Surrogate-model predictions

ML-predicted HSE06 predicts that the P_Hf-F_i complex in monoclinic HfO2 (remark: shallow levels aren't counted) has a E_C − ε(0/-2) of 1.39 eV.